Output of a DFT surrogate for possibly hypothetical materials (not simulated directly).

Crystal, Symmetry, Method, R2SCAN gap without the coupling [eV]
AcRbS4Si, "P2_1/m, #11", ML-r2SCAN, 3.3
AgCoF6Na2, "P2_1/c, #14", ML-r2SCAN, 1.0
CsF9SSe3Si4, "P2_1, #4", ML-r2SCAN, 4.3
BiBr6KSr, "P312, #149", ML-r2SCAN, 3.9
vanadium(V) fluoride, "C2/m, #12", ML-r2SCAN, 3.1
C3Li3NOS2, P21/c, ML-r2SCAN, 2.8
Sn6TeS3O2, Immm, ML-r2SCAN, 0.3
CaF4Pb, "P4/mmm, #123", ML-r2SCAN, 4.6
Cs5F14InNa2, "P1, #1", ML-r2SCAN, 2.0
CsRbS3V, "C2/m, #12", ML-r2SCAN, 0.9
CF4O3RbTe, "P-1, #2", ML-r2SCAN, 3.7
AlO5ScSi, "Pbca, #61", ML-r2SCAN, 5.2
Cd2MgSe2Te, "Cmc2_1, #36", ML-r2SCAN, 1.8
As14H15N3, "P2_1/m, #11", ML-r2SCAN, 1.6
C8H16Cl2O2Rh, P21, ML-r2SCAN, 1.8
P3TaTe6, "P2_1, #4", ML-r2SCAN, 0.5